Machine-learning estimates, not calculations

ML-predicted HSE06 gives the O monovacancy adjacent to one Cd atom in place of a host Hf atom in monoclinic HfO2 (P21/c) (remark: shallow levels aren't counted) a transition level for 0/-2 relative to the VBM of 4.2 eV.